Estimated by a model fitted to DFT

When W interstitial migration in gallium(III) antimonide (neutral) is calculated with surrogate hybrid DFT (HSE06), the migration barrier is 1.25 eV.

We ran ML-DFT (r2SCAN) on Mn interstitial migration in cadmium(II) telluride (neutral) and found that its migration barrier is 0.44 eV.

We ran ML-estimated hybrid DFT (HSE06) on an indium divacancy (V$_{\mathrm{In}}$–V$_{\mathrm{In}}$) in indium gallium zinc oxide in No. 10 (alloy with ordered site occupancy) and found that its association energy (V$_{\mathrm{In}}$ (q = -1) + V$_{\mathrm{In}}$ (q = 0) ⇌ (V$_{\mathrm{In}}$–V$_{\mathrm{In}}$) (q = -1), positive = bound) is 1.38 eV.

We ran ML-hybrid DFT (HSE06) on K on W's site next to S on Se's site in 2H-WSe2 in P63/mmc and found that its association energy (n-type limit, E$_{F}$ = E$_{c}$, positive = bound) is 0.33 eV.

When P interstitial migration in carborundum in No. 216 (3C, +1 charge state) is calculated with ML-estimated DFT (r2SCAN), the migration barrier is 1.83 eV.

We ran ML-predicted hybrid DFT (HSE06) on the vacancy–Be complex (V$_{\mathrm{In}}$–Be$_{\mathrm{In}}$) in bixbyite diindium trioxide in No. 206 and found that its association energy (Be$_{\mathrm{In}}$ (q = +1) + V$_{\mathrm{In}}$ (q = 0) ⇌ (Be$_{\mathrm{In}}$–V$_{\mathrm{In}}$) (q = +1), positive = bound) is 1.45 eV.

When the O–Y complex (O$_{\mathrm{i}}$–Y$_{\mathrm{Hf}}$) in hafnium zirconate in No. 7 (alloy with ordered site occupancy) is calculated with ML-predicted hybrid DFT (HSE06), the association energy (Y$_{\mathrm{Hf}}$ (q = -1) + O$_{\mathrm{i}}$ (q = +2) ⇌ (Y$_{\mathrm{Hf}}$–O$_{\mathrm{i}}$) (q = +1), positive = bound) is 0.7 eV.

We ran ML-estimated hybrid DFT (HSE06) on the N–W complex (N$_{\mathrm{i}}$–W$_{\mathrm{Ga}}$) in gallium mononitride (remark: shallow levels aren't counted) and found that its ε(2+/3+) − E$_{v}$ is 0.34 eV.

We ran estimated hybrid DFT (HSE06) on the O–Fe complex (O$_{\mathrm{i}}$–Fe$_{\mathrm{i}}$) in ferroelectric orthorhombic hafnium(IV) oxide and found that its association energy (Fe$_{\mathrm{i}}$ (q = +4) + O$_{\mathrm{i}}$ (q = 0) ⇌ (Fe$_{\mathrm{i}}$–O$_{\mathrm{i}}$) (q = +4), positive = bound) is 0.32 eV.

When Sb on Mo's site next to interstitial vanadium (V, which isn't a vacancy) in 2H-MoS2 in P63/mmc is calculated with ML-predicted hybrid DFT (HSE06), the association energy (p-type limit, E$_{F}$ = E$_{v}$, positive = bound) is 0.95 eV.

When Sn interstitial migration in calcium difluoride in No. 225 (fluorite-type, +4 charge state) is calculated with ML-predicted hybrid DFT (HSE06), the migration barrier is 2.66 eV.

When Co migration by the vacancy mechanism in C in Fd-3m (diamond-cubic, on C's site, paired with a vacancy of C, charge -1) is calculated with estimated DFT (r2SCAN), the migration barrier is 7.24 eV.

We ran surrogate hybrid DFT (HSE06) on the Be–O complex (Be$_{\mathrm{i}}$–O$_{\mathrm{Ge}}$) in germanium (remark: shallow levels aren't counted) and found that its ε(0/2+) − E$_{v}$ is 0.16 eV.

We ran ML-predicted hybrid DFT (HSE06) on the Zn–Sn complex (Zn$_{\mathrm{Al}}$–Sn$_{\mathrm{Al}}$) in alpha-aluminum(III) oxide and found that its association energy (p-type limit, E$_{F}$ = E$_{v}$, positive = bound) is -0.3 eV.

We ran ML-estimated DFT (r2SCAN) on vacancy-assisted diffusion of substitutional Mn on Sc sites in scandium sesquioxide in No. 206 (bixbyite, +1 charge state) and found that its migration barrier is 2.92 eV.

We ran ML-estimated hybrid DFT (HSE06) on vacancy-assisted diffusion of substitutional Ga on Si sites in elemental silicon (-2 charge state) and found that its migration barrier is 1.25 eV.